Machine-learning estimates, not calculations

We ran ML-estimated DFT-HSE06 on Ag on Ga's site next to Be on Ga's site in wurtzite GaN in P63mc and found that its pairing energy for p-type limit, E_F = E_v (positive = bound) is 0.72 eV.

When Re on Zn's site next to Sc on Zn's site in zinc-blende ZnSe in F-43m is calculated with surrogate DFT-HSE06, the pairing energy for (Re_Zn-Sc_Zn) (q = +1) formed from Re_Zn (q = 0) + Sc_Zn (q = +1) (positive = bound) is 0.17 eV.

When Hf on Ga's site next to interstitial Li in β-Ga2O3 in C2/m is calculated with ML-DFT-HSE06, the pairing energy for neutral pair from neutral constituents (positive = bound) is -0.39 eV.

We ran ML-DFT-HSE06 on Ti_W-Re_W in 2H-tungsten diselenide and found that its pairing energy for (Re_W-Ti_W) (q = -1) formed from Re_W (q = +1) + Ti_W (q = -2) (positive = bound) is 0.81 eV.

We ran surrogate DFT-HSE06 on V_F-Al_Ca in cubic calcium fluoride in Fm-3m and found that its pairing energy for (Al_Ca-V_F) (q = +2) formed from Al_Ca (q = +1) + V_F (q = +1) (positive = bound) is -0.15 eV.

We ran ML-DFT-HSE06 on Re on W's site next to Si on W's site in 2H-WS2 in P63/mmc and found that its pairing energy for (Re_W-Si_W) (q = -1) formed from Re_W (q = +1) + Si_W (q = -2) (positive = bound) is 0.96 eV.

When La on Zn's site next to interstitial K in ZnTe in F-43m is calculated with surrogate DFT-HSE06, the pairing energy for n-type limit, E_F = E_c (positive = bound) is -0.08 eV.

When interstitial H next to interstitial Li in 4H-SiC in P63mc is calculated with ML-DFT-HSE06, the pairing energy for E_F = E_v + E_g/2 (positive = bound) is 0.8 eV.